| Formula | Symmetry | Functional | Incompressibility K [GPa] |
|---|---|---|---|
| SnSb2 | No. 157 | ML-r2SCAN+rVV10 | 40 |